Rough figures, taken from calculations and perturbed at random.

Density functional theory with approximate HSE06 hybrid DFT puts the migration barrier along [0 0 1] for Au_i diffusion in HfO2 (Pca21, polar orthorhombic, triply positive) at 2.01 eV.
If you need the pairing energy for E_F at the CBM (positive means attraction) for Cl_O-Zn_Ga in β-Ga2O3 (C2/m), approximate HSE06 hybrid DFT gives 1.1 eV.
The short answer is that the approximate HSE06 hybrid DFT pairing energy for neutral defects (positive means attraction) for S_Ge-O_i in diamond-cubic Ge (Fd-3m) is 1.0 eV.
As for V_Al-H_i in α-Al2O3, the (−/2−) CTL below the CBM with approximate HSE06 hybrid DFT comes out at about 6.5 eV.
When a Σ5(210) grain boundary in Mo with S at interstitial site 2 and a vacancy at the loose site is treated with approximate r2SCAN meta-GGA, the E_seg per defect is about -3.1 eV.
The 3D migration barrier for Ru_i diffusion in TaLiO3 (R3c, rhombohedral, net charge +4, unpaired electrons: 2) (remark: In r2SCAN the search met a form with two or more host atoms on other elements' sites, 1.9 eV under the path's top), according to approximate HSE06 hybrid DFT, is 3.28 eV.
Using approximate r2SCAN meta-GGA, we find that the 3D migration barrier for Cl migration by the vacancy mechanism in HfSiO4 (I41/amd, zircon-type, on O's site, paired with a vacancy of O, charge +1) (remark: At the highest saddle the closed shell isn't the lowest electronic state) is 4.06 eV.
For a system consisting of As_i diffusion in Si2N2O (Cmc21, orthorhombic, singly negative), the approximate r2SCAN meta-GGA migration barrier along [0 0 1] is about 0.73 eV.
With approximate HSE06 hybrid DFT, the (+/0) CTL below the CBM for Al_Si-V_Si in 4H-SiC (remark: Al_Si–v_Si(+1) can rearrange into a lower defect; Al_Si–v_Si(0) can rearrange into a lower defect; Al_Si–v_Si can rearrange into a lower defect; at or just beyond a band edge in HSE06) is about 3.0 eV.
The approximate HSE06 hybrid DFT data give the metastable (0/−) CTL below the CBM for Si on Y's site next to Si on Y's site in cubic Y2O3 (Ia-3) (remark: the host may rearrange around Si_Y–Si_Y(0)) as about 0.20 eV.
If approximate r2SCAN meta-GGA is used for the a-ZrO2/largely disordered La interface, with 7 O/nm² at the interface (remark: a learned potential made the glass), the resulting unrelaxed work of adhesion is about 4.23 J/m².
With exchange and correlation described by approximate r2SCAN meta-GGA, the migration barrier along [0 0 1] for Pt_i diffusion in Si3N4 (P63/m, β-phase, net charge 0) is about 0.51 eV.
Q: What is the approximate r2SCAN meta-GGA unrelaxed work of adhesion for the a-ZrO2/Ir3Ba interface (remark: a learned potential made the glass)? A: 1.18 J/m².
For Si_Ga-V_Zn in ZnGaInO4 (P2/m, ordered alloy phase), the approximate r2SCAN meta-GGA metastable (0/−) CTL above the VBM is -0.3 eV.
In the approximate HSE06 hybrid DFT description of Si_Sc-H_i in bixbyite Sc2O3, the (0/2−) CTL above the VBM is 5.45 eV.
The approximate HSE06 hybrid DFT result for the metastable (−/2−) CTL below the CBM of Ba on Hf's site next to S on O's site in monoclinic HfO2 (P21/c) is about 2.87 eV.
Approximate r2SCAN meta-GGA puts the (+/0) CTL above the VBM for La_Zr in ZrSiO4 (I41/amd) at -0.3 eV.
What does approximate HSE06 (VASP, unrelaxed) give for the electron Schottky barrier shift Δφ_Bn of the P-on-Si defect in atomic layer 1 (site 1, next to 4 Si atoms) of the Si/amorphous Ti0.33Si0.67 junction, sample 3? -0.5 eV.
